Machine-learning estimates, not calculations

| Compound | Functional | Remark | Ideal work of separation (W_sep) [J/m^2] |
|---|---|---|---|
| Fd-3m La2Sn2O7(100)/P4/nmm SnO(001) interface | estimated r2SCAN+rVV10 | - | 0.6 |
| Fm-3m ScS(100)/Fm-3m Rb2O(100) interface | estimated r2SCAN+rVV10 | this method failed a lab check: work of separation | 0.2 |
| Pm-3m TaIr3(100)/Pm-3m TlBr(110) interface | estimated r2SCAN+rVV10 | this method failed a lab check: work of separation | 1.3 |
| I4/mcm Ta2Ni(110)/Fm-3m GeTe(100) interface | estimated r2SCAN+rVV10 | this method failed a lab check: work of separation | 3.5 |
| Cmcm ScGe(111) on I41md TaP(001) | estimated r2SCAN+rVV10 | - | 3.6 |
| P42/mnm ZnF2(100) on F-43m InSb(100) | estimated r2SCAN+rVV10 | - | 0.5 |
| P4/mmm BaNb4O6(001) on Fm-3m Fe3Al(100) | estimated r2SCAN+rVV10 | - | 3 |
| P-3m1 CaCd2Sb2(0001) on P42/mnm TiO2(101) | estimated r2SCAN+rVV10 | - | 0.5 |
| Fm-3m NdTe(100)/I4/m Ta4N5(100) interface | estimated r2SCAN+rVV10 | - | 1.9 |
| P-3m1 TiTe2(0001)/Fm-3m ThO2(111) interface | estimated r2SCAN+rVV10 | this method failed a lab check: work of separation | 0.6 |
| I4/mmm WSi2(001)/I4/m Nb4N5(001) interface | estimated r2SCAN+rVV10 | - | 2.1 |
| Aem2 Ta3S2(010)/Im-3m Nb(110) interface | estimated r2SCAN+rVV10 | - | 2.2 |
| Fd-3m LuRh2(110)/P63/mmc Ti2InN(0001) interface | estimated r2SCAN+rVV10 | - | 4.8 |
| P42/mnm V8N(100)/Fm-3m NaF(100) interface | estimated r2SCAN+rVV10 | this method failed a lab check: work of separation | 0.5 |
| P4/nmm TaMoN(001)/P63/mmc Ti3SiC2(10-12) interface | estimated r2SCAN+rVV10 | - | 2.6 |
| P4/mmm TaRu(101)/Fm-3m Mg2Ge(110) interface | estimated r2SCAN+rVV10 | this method failed a lab check: work of separation | 3 |
| P4/mmm MnPt(001)/Im-3m Na(110) interface | estimated r2SCAN+rVV10 | - | 1.7 |
| P63/mmc MoS2(0001)/F-43m AlAs(111)A interface | estimated r2SCAN+rVV10 | - | 0.4 |
| C2/m CuAl(11-2)/Fd-3m Ti2C(110) interface | estimated r2SCAN+rVV10 | - | 4 |
| P6/mmm SrAg5(0001)/Pm-3m TiTc(100) interface | estimated r2SCAN+rVV10 | - | 2.4 |
| P21/c XeF4(10-2)/Fd-3m ZnFe2O4(110) interface | estimated r2SCAN+rVV10 | - | 1.6 |
| Fd-3m C(100)/Fm-3m CaF2(110) interface | estimated r2SCAN+rVV10 | - | 0.6 |
| I41/amd MoB(001)/P-3m1 MgAl2C2(10-11) interface | estimated r2SCAN+rVV10 | this method failed a lab check: work of separation | 1.5 |
| P6/mmm YB2(11-20) on R-3m PtCoO2(11-20) | estimated r2SCAN+rVV10 | - | 3 |